Approximate values: calculated results with some random noise added.

The entry for interstitial Ta diffusion in orthorhombic YF3 (q=+2, unpaired electrons: 1) records the approximate HSE06 migration energy along [0 1 0] as about 1.7 eV.
Note that the approximate HSE06 + SOC impurity segregation energy from the bulk for As for Si in the film (site 8, with 6 Ti and 2 Si as neighbours) at a contact of amorphous Ti0.62Si0.38 on Si, sample 1 is -0.5 eV.
The approximate r2SCAN shift in band alignment of In0.5Al0.5P with respect to In0.5Ga0.5P for B replacing Al, Ga or In at the interface of In0.5Al0.5P grown on (001) In0.5Ga0.5P (0.78×10¹⁴ per cm²) is about 0.0 eV.
Approximate HSE06 | a vacant O site neighboring a vacant Hf site (VO–VHf) in ZrHfO4 (Pc, an ordered alloy) (remark: the host may rearrange around v_Hf–v_O(+1); the host may rearrange around v_Hf(-1); v_Hf can rearrange into a lower defect) | pair binding energy (> 0 is attractive) for (Vac_Hf-Vac_O)[+1] from Vac_Hf[-1] + Vac_O[+2] | 1.39 eV
At the approximate r2SCAN level, the binding energy of the solute-vacancy pair (positive when bound) for vacancy-assisted diffusion of substitutional In on Au sites in fcc Au is 0.2 eV.
Density functional theory with approximate r2SCAN puts the energy of segregation from the silicon interior to the interface for substitutional Se on Ge or Si sites at the Ge/Si(111) interface (1.95×10¹⁴ per cm²) at 0.0 eV.
Approximate r2SCAN+rVV10 | cubic Ir (111) grown on hexagonal Ti2AlC (0001) | work of separation W_sep | 6.07 J m-2
Density functional theory with approximate HSE06 puts the pair binding energy (> 0 is attractive) for neutral defects for a Sn-for-Ga substitution neighboring a Li-for-Ga substitution (SnGa–LiGa) in alpha-GaN at about 2.87 eV.
The approximate r2SCAN (Ansatz, unrelaxed, k points: 3) number for the impurity segregation energy from the bulk of the Al-for-Si substitution at plane 4, site 3 (4-fold coordinated by Si) in wide sample 3 of the a-Ti0.50Si0.50-on-Si contact is -0.8 eV.
